Estimates for ideal, clean interfaces

* Fm-3m NbN(100) on I-4 ZnIn2Te4(100): estimated r2SCAN+rVV10 (remark: this method failed a lab check: work of separation) ideal work of separation (W_sep) 0.78 J m-2
* P63/mmc Zn(10-10) on C2/c Cu6Sn5(110): estimated r2SCAN+rVV10 ideal work of separation (W_sep) 1.74 J m-2
* Pm-3m SrHg(100) on I-42m Cu2CdGeSe4(001): estimated r2SCAN+rVV10 (remark: this method failed a lab check: work of separation) ideal work of separation (W_sep) 2.47 J m-2
* I4/mcm KInTe2(211) on P63/mmc BaNiO3(10-10): estimated r2SCAN+rVV10 ideal work of separation (W_sep) 0.48 J m-2
* film of orthorhombic BaPd (111) on orthorhombic iron diselenide (001): estimated r2SCAN+rVV10 (remark: this method failed a lab check: work of separation) ideal work of separation (W_sep) 1.4 J m-2
* Fm-3m NdSe(100) on Fm-3m CaO(100): estimated r2SCAN+rVV10 (remark: this method failed a lab check: work of separation) ideal work of separation (W_sep) 0.63 J m-2
* film of orthorhombic Pd3Te2 (010) on tetragonal CoPt (100): estimated r2SCAN+rVV10 ideal work of separation (W_sep) 3.28 J m-2
* film of L12 NbRh3 (111) on cubic potassium magnesium fluoride (110): estimated r2SCAN+rVV10 (remark: this method failed a lab check: work of separation) ideal work of separation (W_sep) 0.74 J m-2
* P63/mmc Tl(0001) on P-4m2 InGaAs2(001) [zincblende (100)]: estimated r2SCAN+rVV10 (remark: this method failed a lab check: work of separation) ideal work of separation (W_sep) 0.73 J m-2
* film of cubic Cu3Au (111) on cubic ZrMo2 (111): estimated r2SCAN+rVV10 ideal work of separation (W_sep) 3.88 J m-2
* film of tetragonal cobalt distannide (110) on orthorhombic AuSn4 (010): estimated r2SCAN+rVV10 ideal work of separation (W_sep) 1.2 J m-2
* film of cubic ruthenium aluminide (100) on zircon-type hafnium silicate (110): estimated r2SCAN+rVV10 (remark: this method failed a lab check: work of separation) ideal work of separation (W_sep) 1.55 J m-2
* interface between CuAu (101) and FeSi-structured cobalt monosilicide (110): estimated r2SCAN+rVV10 (remark: this method has passed no lab check, and failed one on pairs that react) separation work 2.49 J m-2
* film of tetragonal germanium dioxide (100) on tetragonal strontium disulfide (001): estimated r2SCAN+rVV10 ideal work of separation (W_sep) 0.88 J m-2
* film of body-centered cubic niobium (111) on tetragonal tungsten disilicide (110): estimated r2SCAN+rVV10 ideal work of separation (W_sep) 4.6 J m-2
* film of cubic LuPd (110) on orthorhombic SrSn (010): estimated r2SCAN+rVV10 ideal work of separation (W_sep) 1.08 J m-2
* interface between thallium (0001) and rutile-structured magnesium fluoride (100): estimated r2SCAN+rVV10 (remark: this method failed a lab check: a work of adhesion's change between two substrates) separation work 0.29 J m-2
* film of cubic LaNi2 (110) on tetragonal zirconium monosulfide (001): estimated r2SCAN+rVV10 ideal work of separation (W_sep) 1.57 J m-2
* film of B2 thorium monotelluride (110) on cubic ruthenium monosilicide (110): estimated r2SCAN+rVV10 (remark: this method failed a lab check: work of separation) ideal work of separation (W_sep) 2.53 J m-2
* film of tetragonal tetrapalladium sulfide (100) on rhombohedral magnesium titanate (01-12): estimated r2SCAN+rVV10 (remark: this method failed a lab check: work of separation) ideal work of separation (W_sep) 1.49 J m-2
* P4132 Nb3Al2C(100) on Pm-3m YZn(100): estimated r2SCAN+rVV10 ideal work of separation (W_sep) 3.36 J m-2
* film of CrB-type tantalum monoboride (001) on tetragonal Ta2Ni (110): estimated r2SCAN+rVV10 ideal work of separation (W_sep) 5.85 J m-2
* film of tetragonal Ta2Ni (110) on monoclinic Ti8Se3 (001): estimated r2SCAN+rVV10 ideal work of separation (W_sep) 3.84 J m-2
* film of rhombohedral PdCoO2 (0001) on tetragonal bismuth oxyselenide (103): estimated r2SCAN+rVV10 (remark: this method failed a lab check: work of separation) ideal work of separation (W_sep) 2.5 J m-2
* film of tetragonal iron platinum (101) on orthorhombic calcium sulfate (100): estimated r2SCAN+rVV10 (remark: this method failed a lab check: work of separation) ideal work of separation (W_sep) 0.45 J m-2
* film of cubic LaPt2 (110) on cubic lithium bromide (100): estimated r2SCAN+rVV10 (remark: this method failed a lab check: work of separation) ideal work of separation (W_sep) 0.66 J m-2
* film of cubic holmium monotelluride (100) on tetragonal lanthanum oxychloride (001): estimated r2SCAN+rVV10 (remark: this method failed a lab check: work of separation) ideal work of separation (W_sep) 0.64 J m-2
* film of hexagonal rhenium (0001) on CuAu-I-type platinum manganese (001): estimated r2SCAN+rVV10 ideal work of separation (W_sep) 4.53 J m-2
* film of tetragonal CoPt (001) on cubic boron arsenide (110): estimated r2SCAN+rVV10 (remark: this method failed a lab check: work of separation) ideal work of separation (W_sep) 3.29 J m-2
* film of tetragonal dititanium nitride (110) on hexagonal LaGa2 (0001): estimated r2SCAN+rVV10 ideal work of separation (W_sep) 3.26 J m-2
* film of MgCu2-type ZrW2 (111) on tetragonal titanium diantimonide (112): estimated r2SCAN+rVV10 ideal work of separation (W_sep) 4.1 J m-2
* Pm-3m NiAl(111) on C2/m CuAl(001): estimated r2SCAN+rVV10 ideal work of separation (W_sep) 3.44 J m-2